# Machine-learning estimates (not first-principles results)

Within ML-HSE06 + SOC, a Ga₀.₆₂₅Al₀.₃₇₅As/In₀.₆₂₅Al₀.₃₁₂₅Ga₀.₀₆₂₅P heterostructure on GaAs(001) (remark: this method failed a lab check) is found to have a conduction band step from Al₀.₃₇₅Ga₀.₆₂₅As to In₀.₆₂₅Al₀.₃₁₂₅Ga₀.₀₆₂₅P of -0.03 eV.
In0.1875Ga0.8125As0.4375P0.5625/In0.375Al0.25Ga0.375P0.75Sb0.25 on InP(001) was studied in ML-HSE06 + SOC (remark: this method failed a lab check), where its conduction band step from In₀.₁₈₇₅Ga₀.₈₁₂₅As₀.₄₃₇₅P₀.₅₆₂₅ to In₀.₃₇₅Al₀.₂₅Ga₀.₃₇₅P₀.₇₅Sb₀.₂₅ equals 0.34 eV.
Si0.5Ge0.5/Si0.75Ge0.25 on Ge(110) was studied in ML-HSE06 + SOC (remark: this method failed a lab check), where its conduction band step from Si₀.₅Ge₀.₅ to Si₀.₇₅Ge₀.₂₅ equals -0.17 eV.
Within ML-HSE06 + SOC, an In₀.₅Ga₀.₅As₀.₁₈₇₅P₀.₈₁₂₅/GaP heterostructure on GaAs(001) (remark: this method failed a lab check) is found to have a conduction band step from In₀.₅Ga₀.₅As₀.₁₈₇₅P₀.₈₁₂₅ to GaP of -0.05 eV.
a Ge₀.₀₃₁₂₅Si₀.₉₆₈₇₅/Ge₀.₇₁₈₇₅Si₀.₂₈₁₂₅ heterostructure on Si(110) was studied in ML-HSE06 + SOC (remark: this method failed a lab check), where its conduction band step from Si₀.₉₆₈₇₅Ge₀.₀₃₁₂₅ to Si₀.₂₈₁₂₅Ge₀.₇₁₈₇₅ equals 0.12 eV.
Within ML-HSE06 + SOC, an In₀.₁₂₅Al₀.₆₈₇₅Ga₀.₁₈₇₅N/In₀.₁₈₇₅Al₀.₃₇₅Ga₀.₄₃₇₅N heterostructure on AlN(0001) (remark: this method failed a lab check) is found to have a conduction band step from In₀.₁₂₅Al₀.₆₈₇₅Ga₀.₁₈₇₅N to In₀.₁₈₇₅Al₀.₃₇₅Ga₀.₄₃₇₅N of -0.52 eV.
a Ge₀.₀₆₂₅Si₀.₉₃₇₅/Si₀.₂₅Ge₀.₆₂₅Sn₀.₁₂₅ heterostructure on Si₀.₇₅Ge₀.₂₅(001) was studied in ML-HSE06 + SOC (remark: this method failed a lab check), where its conduction band step from Si₀.₉₃₇₅Ge₀.₀₆₂₅ to Si₀.₂₅Ge₀.₆₂₅Sn₀.₁₂₅ equals 0.29 eV.
a Cd₀.₃₁₂₅Hg₀.₆₈₇₅Te/CdTe₀.₈₇₅Se₀.₁₂₅ heterostructure on GaSb(001) was studied in ML-HSE06 + SOC (remark: this method failed a lab check), where its conduction band step from Hg₀.₆₈₇₅Cd₀.₃₁₂₅Te to CdSe₀.₁₂₅Te₀.₈₇₅ equals 0.69 eV.